| formula | symmetry | method | incompressibility [GPa] |
|---|---|---|---|
| Y2CdSe | Cmcm | ML-r²SCAN | 69 |
| monoclinic Pd-Cu-Ag-Hg compound Pd8CuAg5Hg2 | #12 | ML-r²SCAN | 142 |